InGa7Sb8 (space group F-43m), interstitial Mg
functional: an ML model of the study of a defect (r2SCAN+rVV10, against HSE06's band edges)
remark: further charges may be stable
defect formation energy for a midgap Fermi level, minimized over the allowed atomic chemical potentials: 1.47 eV

Zr3AlC(31-1) slab (space group Cm)
functional: ML-DFT (r2SCAN)
E_vac − EF: 3.65 eV

Hf5FeRu4 (space group P4/mmm)
functional: ML-DFT (r2SCAN)
unscreened plasma frequency: 3.55 eV

monolayer GeS on RhTe2
functional: ML-r2SCAN+rVV10
rigid work of separation: 0.35 J/m2

junction between Ge and Al0.375Ga0.625As0.75P0.25 on a (001) GaAs substrate
functional: ML-HSE06 with spin–orbit coupling
remark: this method failed a lab check
valence band offset of Ge with respect to Al0.375Ga0.625As0.75P0.25: 0.90 eV

TiRh3Al2 (space group Cmmm)
functional: ML-DFT (r2SCAN)
unscreened plasma frequency: 3.64 eV

BiZn8In7Al8O32 (space group C2/m)
functional: ML-DFT (r2SCAN)
effective hole mass: 3.9 m_e

Fe2Rh3In(10-13) slab (space group P-3m1)
functional: ML-DFT (r2SCAN)
E_vac − EF: 4.52 eV

PrGaO3 (praseodymium gallate) (space group P-3)
functional: ML-DFT (r2SCAN)
remark: 4f levels left out
predicted band gap: 4.41 eV

amorphous Si90B10 oxynitride with 46% N
functional: ML-r2SCAN+rVV10
remark: a learned potential made the glass
formation energy relative to the pure elements: -1.95 eV/atom

In(101) contact to monolayer ZrSe2
functional: ML-r2SCAN+rVV10 with HSE06 band edges
remark: this method failed a lab check
ΦBn: 0.21 eV

TiO2-HfO2-GeO2 glass (34 mol% HfO2 and 6 mol% GeO2, balance TiO2)
functional: ML-DFT (r2SCAN)
remark: a learned potential made the glass
low-frequency dielectric constant: 23.5

BaHo26Ir18Rh9 (space group R3m)
functional: ML-DFT (r2SCAN)
bulk modulus B0: 127 GPa

Xe(110)/GeSe(100) heterointerface
functional: ML-r2SCAN+rVV10 with HSE06 band edges
valence band offset of Xe with respect to GeSe: -3.12 eV

NaRh27O27 (space group P4/mmm)
functional: ML-DFT (r2SCAN)
bulk modulus B0: 234 GPa

Pr2SiS5 (space group Pbam)
functional: ML-DFT (r2SCAN)
electron band mass: 0.44 m_e

MgZn2BeTe4 (space group Pc), Mg_i center
functional: ML-r2SCAN+rVV10 with HSE06 band edges
remark: further charges may be stable
transition level ε(0/1+) measured from the VBM: 1.98 eV

B0.9H0.1 glass (ρ = 2.375 g/cm³)
functional: ML-r2SCAN+rVV10
remark: a learned potential made the glass
formation energy relative to the pure elements: 0.21 eV/atom

LaPd5/Si(001) metal-semiconductor junction
functional: ML-r2SCAN with HSE06 band edges
remark: this method failed a lab check
ΦBn: 0.56 eV

BaGa2O(BO3)2 (space group R32), (0001) surface, from the bulk band edges
functional: ML-hybrid DFT (HSE06)
valence band maximum below the vacuum level: 5.30 eV

Y3VTe4 (space group P-43m)
functional: ML-r2SCANh
E_f: -1.30 eV/atom

GeNbP2 (space group Pmc21)
functional: ML-DFT (r2SCAN)
shear modulus: 80 GPa

Ni2Sn9Ir3Pt4 (space group I4/mmm)
functional: ML-DFT (r2SCAN)
bulk modulus B0: 144 GPa

Pr3SbO3 (space group C2/m)
functional: ML-DFT (r2SCAN)
electron band mass: 2.05 m_e